Surrogate-model predictions

[ML-predicted DFT-HSE06] cubic diamond (C), (Br(C)–N(i)) defect complex: E_b (n-type limit, E_F = E_c, isolated defects minus complex) = 1.38 eV
[ML-DFT-HSE06] diamond-cubic Ge (Fd-3m), (O(Ge)–Te(Ge)) defect complex: E_b ((O(Ge)–Te(Ge))^{0} from O(Ge)^{2-} + Te(Ge)^{2+}, isolated defects minus complex) = 2.25 eV
[ML-predicted DFT-HSE06] monoclinic Ga2O3, (In(Ga)–Sr(Ga)) defect complex: E_b ((In(Ga)–Sr(Ga))^{1-} from In(Ga)^{0} + Sr(Ga)^{1-}, isolated defects minus complex) = -0.04 eV
[estimated DFT-HSE06] cubic SeZn, (Cd(Zn)–Li(Zn)) defect complex: E_b ((Cd(Zn)–Li(Zn))^{0} from Cd(Zn)^{0} + Li(Zn)^{1-} + h⁺, isolated defects minus complex) = 0.07 eV
[estimated DFT-HSE06] diamond cubic Si (Fd-3m), (Li(i)–Mn(i)) defect complex: E_b ((Li(i)–Mn(i))^{0} from Li(i)^{1+} + Mn(i)^{0} + e⁻, isolated defects minus complex) = 0.49 eV
[estimated DFT-HSE06] α-Al2O3, (In(Al)–Li(i)) defect complex: E_b ((In(Al)–Li(i))^{1+} from In(Al)^{0} + Li(i)^{1+}, isolated defects minus complex) = 0.08 eV
[ML-estimated DFT-HSE06] 4H-SiC (P63mc), Mo on Si's site next to S on Si's site: E_b ((Mo(Si)–S(Si))^{1+} from Mo(Si)^{0} + S(Si)^{1+}, isolated defects minus complex) = 0.71 eV
[surrogate DFT-HSE06] ferroelectric orthorhombic HfO2, (C(O)–Be(i)) defect complex: E_b ((C(O)–Be(i))^{0} from C(O)^{2-} + Be(i)^{2+}, isolated defects minus complex) = 2.18 eV
[ML-estimated DFT-HSE06] β-N4Si3, (Ge(Si)–N(Si)) defect complex: E_b ((Ge(Si)–N(Si))^{3-} from Ge(Si)^{0} + N(Si)^{3-}, isolated defects minus complex) = 0.33 eV
[ML-DFT-HSE06] 2H-Se2W (P63/mmc), (Ga(Se)–Ti(W)) defect complex: E_b ((Ga(Se)–Ti(W))^{1+} from Ga(Se)^{1+} + Ti(W)^{0}, isolated defects minus complex) = 0.63 eV
[surrogate DFT-HSE06] m-O2Zr, (Mo(Zr)–Sc(Zr)) defect complex: E_b ((Mo(Zr)–Sc(Zr))^{2-} from Mo(Zr)^{1-} + Sc(Zr)^{1-}, isolated defects minus complex) = -0.15 eV
[surrogate DFT-HSE06] HfZrO4 (Pc), C on Zr's site next to F on O's site, an ordered alloy: E_b ((C(Zr)–F(O))^{5-} from C(Zr)^{4-} + F(O)^{1-}, isolated defects minus complex) = 1.85 eV
[ML-predicted DFT-HSE06] hexagonal BN, (Ga(B)–Se(N)) defect complex: E_b ((Ga(B)–Se(N))^{1+} from Ga(B)^{0} + Se(N)^{1+}, isolated defects minus complex) = 0.14 eV
[ML-estimated DFT-HSE06] zinc-blende InP (F-43m), (Al(In)–Ga(P)) defect complex: E_b ((Al(In)–Ga(P))^{1-} from Al(In)^{0} + Ga(P)^{1-}, isolated defects minus complex) = 0.11 eV
[ML-estimated DFT-HSE06] tetragonal O3SrTi, (C(O)–Y(Sr)) defect complex: E_b (n-type limit, E_F = E_c, isolated defects minus complex) = 0.09 eV
[ML-predicted DFT-HSE06] anatase O2Ti, (La(Ti)–Zr(Ti)) defect complex: E_b ((La(Ti)–Zr(Ti))^{1+} from La(Ti)^{1+} + Zr(Ti)^{0}, isolated defects minus complex) = -0.02 eV